Machine-learning estimates, not calculations

1. wurtzite AlN, Mn_Al-Mn_Al complex: ML-estimated HSE06 (remark: shallow levels aren't counted) ε(+1/0) above the valence band maximum 1.24 eV
2. diamond-cubic Ge, P at a Ge site next to a Li atom at an interstitial site: ML-estimated HSE06 (remark: shallow levels aren't counted) +2/0 ionization level above the VBM 0.55 eV
3. beta-Ga2O3 (space group C2/m), first-neighbour pair formed by one C atom in an interstitial position and Mg on the Ga sublattice: surrogate HSE06 (remark: shallow levels aren't counted) ε(+1/0) referenced to the valence band edge 2.86 eV
4. monoclinic ZrO2, Sn at a site normally held by Zr directly beside Y substituting for Zr: ML-predicted HSE06 defect-pair binding energy for Sn_Zr(0) + Y_Zr(0) → Sn_Zr–Y_Zr(0) 0.29 eV
5. C (space group Fd-3m), In on C's site next to S on C's site: ML-estimated HSE06 binding energy for all-neutral constituents 3.8 eV
6. crystalline InGaZnO4, with Ga and Zn ordered in rows, complex of Nb on the Zn site and a Li atom at an interstitial site: ML-estimated HSE06 neutral binding energy -0.25 eV
7. β-Si3N4 (space group P63/m), P on the N site next to substitutional Sn on the Si sublattice: ML-HSE06 energy lowering upon pairing, P_N(+2) + Sn_Si(0) → P_N–Sn_Si(+2) 1.06 eV
8. wurtzite GaN, complex of Re on the Ga site and a Zn_Ga substitution: ML-predicted HSE06 binding energy (positive if they attract) (Fermi level at the valence band's top) 1.06 eV
9. zinc-blende InP, substitutional W on the In sublattice beside Al replacing an In atom: surrogate HSE06 binding energy (positive if they attract) (between neutral defects) -0.03 eV
10. HfO2 (space group Pca21), nearest-neighbor pair of Na on the Hf site and La substituting for Hf: ML-predicted HSE06 stabilization energy of the pair in La_Hf(-1) + Na_Hf(-3) → La_Hf–Na_Hf(-4) -0.3 eV
11. wurtzite BeO (space group P63mc), complex of a Nb_Be substitution and a Ti atom occupying a Be site: ML-estimated HSE06 reaction energy gain for Nb_Be(0) + Ti_Be(0) → Nb_Be–Ti_Be(0) 1.42 eV
12. LaAlO3 (space group R-3c), +3 state of Mn_i, rhombohedral: ML-estimated r2SCAN rate-limiting migration barrier 1.43 eV